Sr4PdSe3 (R-3m), vacancy-mediated Se self-diffusion, ion charge: -2, path: the easiest; ML-HSE06 on a learned potential's paths; barrier height for migration 1.95 eV
MnFe4Si3 (P6/mmm), vacancy-mediated Si self-diffusion, path: the easiest; ML-r2SCAN on a learned potential's paths; barrier height for migration 0.87 eV
Y3NbO7 (Cmcm), vacancy-mediated Y self-diffusion, ion charge: 3, path: the easiest; ML-HSE06 on a learned potential's paths; barrier height for migration 2.15 eV
aluminium arsenate (I-4), vacancy-mediated As self-diffusion, ion charge: 2, path: the easiest; ML-HSE06 on a learned potential's paths; barrier height for migration 1.93 eV
NaY3SiS7 (P63), vacancy-mediated Si self-diffusion, ion charge: 1, path: the easiest; ML-r2SCAN on a learned potential's paths; barrier height for migration 1.58 eV
AgV4Se8 (C2/m), interstitial vanadium diffusion, path: the easiest; ML-r2SCAN on a learned potential's paths; barrier height for migration 0.85 eV
CdTe (F-43m), Cd migration by the vacancy mechanism, charge: 2, path: the easiest; ML-r2SCAN on a learned potential's paths; barrier height for migration 0.94 eV
Hf2GeO6 (I41/a), vacancy-mediated Hf self-diffusion, ion charge: 2, path: the easiest; ML-HSE06 on a learned potential's paths; barrier height for migration 3.14 eV
CuCd (C2/m), vacancy-mediated Cu self-diffusion, path: the easiest; ML-r2SCAN on a learned potential's paths; barrier height for migration 0.78 eV
Si(SO3)2 (P21/c), Si migration by the vacancy mechanism, charge: 2, path: the easiest; ML-r2SCAN+rVV10 on a learned potential's paths; barrier height for migration 2.43 eV
LaGaOSe2 (Pca21), vacancy-mediated Se self-diffusion, ion charge: 2, path: the easiest; ML-r2SCAN on a learned potential's paths; barrier height for migration 0.93 eV
Ca3Pd3As (Cmcm), vacancy-mediated Ca self-diffusion, path: the easiest; ML-r2SCAN on a learned potential's paths; barrier height for migration 0.63 eV